Calculated results with some random noise added

| Formula | Symmetry | System | Theory | Remark | Result |
|---|---|---|---|---|---|
| HfO2 | Pca21 | Si on Hf's site next to Ti on Hf's site | approximate HSE06 | the host may rearrange around Si_Hf–Ti_Hf(+2) | pairing energy (Si_{Hf}⁺ + Ti_{Hf}⁺ ⇌ (Si_{Hf}–Ti_{Hf})²⁺, positive if bound) 0.33 eV |
| monoclinic gallium(III) oxide | - | nearest-neighbor Be_{Ga}–H_{i} pair | approximate HSE06 | - | pairing energy (E_F at the CBM, positive if bound) 1.1 eV |